Machine-learning estimates, not calculations

formula, space group, system, method, result
bixbyite In2O3, -, first-neighbour pair formed by the F-on-O substitution and one Be atom in place of a host In atom, surrogate HSE06, binding energy of the neutral pair 2.36 eV
HfO2, Pca21, vacant Hf site beside N on the O site, ML-predicted HSE06, "energy lowering upon pairing, N_O(-1) + v_Hf(-2) → N_O–v_Hf(-3) 1.45 eV"